Crystal	Functional	Remark	Young's modulus [GPa]
non-crystalline Ba0.52Si0.29Ti0.19Ox	ML-r2SCAN+rVV10	a learned potential made the glass	52
amorphous Zr61Hf29Y10 oxynitride with 22% N	ML-r2SCAN+rVV10	a learned potential made the glass	145
non-crystalline Ba0.43Ti0.38Ge0.12Si0.07Ox	ML-r2SCAN+rVV10	a learned potential made the glass	58
non-crystalline Bi0.7Pb0.23Ti0.07Ox	ML-r2SCAN+rVV10	a learned potential made the glass	36
a-W–Ta (65 at.% W and 35 at.% Ta)	ML-r2SCAN	a learned potential made the glass; the modulus is about 15% above a fully relaxed glass's	197
a-Zr–Na–Ge (39 at.% Zr, 23 at.% Na and 38 at.% Ge)	ML-r2SCAN	a learned potential made the glass; the modulus is about 15% above a fully relaxed glass's	63
non-crystalline B–C–N–Se (17 at.% B, 34 at.% C, 7 at.% N and 42 at.% Se, 2.850 g/cc)	ML-r2SCAN+rVV10	a learned potential made the glass	139
non-crystalline indium tin gallium oxide (In0.67Sn0.24Ga0.09O1.62)	ML-r2SCAN+rVV10	a learned potential made the glass	113
non-crystalline Ag–Sb–S (10 at.% Ag, 14 at.% Sb and 76 at.% S)	ML-r2SCAN+rVV10	a learned potential made the glass	19
non-crystalline Sb–Te–Se (20 at.% Sb, 68 at.% Te and 12 at.% Se)	ML-r2SCAN+rVV10	a learned potential made the glass	20
non-crystalline Si-Al-B-O-N (cation ratio Si:Al:B = 64:30:6, N/(N+O) = 0.17)	ML-r2SCAN+rVV10	a learned potential made the glass	104
a-Co–Ta–B (65 at.% Co, 10 at.% Ta and 25 at.% B)	ML-r2SCAN	a learned potential made the glass; the modulus is about 15% above a fully relaxed glass's	203
non-crystalline Ca–Si–B–C (24 at.% Ca, 13 at.% Si, 34 at.% B and 29 at.% C, 2.542 g/cc)	ML-r2SCAN+rVV10	a learned potential made the glass	145
non-crystalline Sb–P–Te (25 at.% Sb, 10 at.% P and 65 at.% Te)	ML-r2SCAN+rVV10	a learned potential made the glass	21
non-crystalline Ba0.7Zr0.3Ox	ML-r2SCAN+rVV10	a learned potential made the glass	50
non-crystalline Fe–B–N–H (12 at.% Fe, 36 at.% B, 18 at.% N and 34 at.% H, 2.203 g/cc)	ML-r2SCAN+rVV10	a learned potential made the glass	199
non-crystalline Ge–Te–S (19 at.% Ge, 39 at.% Te and 42 at.% S)	ML-r2SCAN+rVV10	a learned potential made the glass	17
non-crystalline La-Al-O-N (cation ratio La:Al = 89:11, N/(N+O) = 0.51)	ML-r2SCAN+rVV10	a learned potential made the glass	70
non-crystalline In–Ge–Te (55 at.% In, 4 at.% Ge and 41 at.% Te)	ML-r2SCAN+rVV10	a learned potential made the glass	32
amorphous Si59Ge30Mg11 oxide	ML-r2SCAN+rVV10	a learned potential made the glass	63
non-crystalline Ta–Ge–Se–S (6 at.% Ta, 33 at.% Ge, 37 at.% Se and 24 at.% S)	ML-r2SCAN+rVV10	a learned potential made the glass	23
non-crystalline Si-P-O-N (cation ratio Si:P = 70:30, N/(N+O) = 0.48)	ML-r2SCAN+rVV10	a learned potential made the glass	142
a-Fe–Co–Nb–B (47 at.% Fe, 18 at.% Co, 7 at.% Nb and 28 at.% B)	ML-r2SCAN	a learned potential made the glass; the modulus is about 15% above a fully relaxed glass's	194
amorphous Bi15Sb9Se76	ML-r2SCAN+rVV10	a learned potential made the glass	18
non-crystalline Ta–Ba–Si (13 at.% Ta, 9 at.% Ba and 78 at.% Si)	ML-r2SCAN	a learned potential made the glass; the modulus is about 15% above a fully relaxed glass's	85
amorphous Ti52Hf27Nb21 oxide	ML-r2SCAN+rVV10	a learned potential made the glass	118
a-Zr–Sr–P (63 at.% Zr, 14 at.% Sr and 23 at.% P)	ML-r2SCAN	a learned potential made the glass; the modulus is about 15% above a fully relaxed glass's	76
amorphous Hf78Pd22 oxynitride with 13% N	ML-r2SCAN+rVV10	a learned potential made the glass	139
non-crystalline Ta–Ge–S (35 at.% Ta, 23 at.% Ge and 42 at.% S)	ML-r2SCAN+rVV10	a learned potential made the glass	79
amorphous Sb64Ag17Te19	ML-r2SCAN+rVV10	a learned potential made the glass	34
non-crystalline Y0.7Zr0.14Ta0.1Al0.06Ox	ML-r2SCAN+rVV10	a learned potential made the glass	119
non-crystalline Si:H (24 at.% H, 2.302 g/cc)	ML-r2SCAN+rVV10	a learned potential made the glass	101